Neural-network predictions:

ML-r2SCAN+rVV10 run on Ru(0001)/Al-terminated Ta₂AlC(0001) stack (remark: this method failed a lab check) finished: interfacial cleavage energy = 4.93 J m-2
ML-r2SCAN+rVV10 run on Na(110)/Sr-terminated SrMoO₃(001) stack (remark: this method failed a lab check) finished: interfacial cleavage energy = 0.59 J m-2
ML-r2SCAN+rVV10 run on Cu(111)/InTaO₄(−111) stack (remark: this method failed a lab check) finished: interfacial cleavage energy = 1.16 J m-2
ML-r2SCAN+rVV10 run on Ir(111) on B-ended ZrB2(0001) (aluminium diboride structure) (remark: this method failed a lab check) finished: interfacial cleavage energy = 5.02 J m-2
ML-r2SCAN+rVV10 run on Tl(0001)/PbWO₄(101) stack (remark: this method failed a lab check) finished: interfacial cleavage energy = 0.38 J m-2
ML-r2SCAN+rVV10 run on V(110)/zinc blende-type SiC(110) stack (remark: this method failed a lab check) finished: interfacial cleavage energy = 4.57 J m-2
ML-r2SCAN+rVV10 run on RuAl(110)/TiSi-terminated Ti₅Si₃(10−11) stack (remark: this method failed a lab check) finished: interfacial cleavage energy = 3.92 J m-2
ML-r2SCAN+rVV10 run on Re(0001)/NaCl(001) stack (remark: this method failed a lab check) finished: interfacial cleavage energy = 0.44 J m-2
ML-r2SCAN+rVV10 run on Rh(111)/Sc₂O₃(110) stack (remark: this method failed a lab check) finished: interfacial cleavage energy = 1.52 J m-2
ML-r2SCAN+rVV10 run on Ca(111)/CeO₂(110) stack (remark: this method failed a lab check) finished: interfacial cleavage energy = 2.51 J m-2
ML-r2SCAN+rVV10 run on TiAl(101)/SnO₂(101) stack (remark: this method failed a lab check) finished: interfacial cleavage energy = 4.11 J m-2
ML-r2SCAN+rVV10 run on Sb(0001)/RhSi(001) stack (remark: this method failed a lab check) finished: interfacial cleavage energy = 0.97 J m-2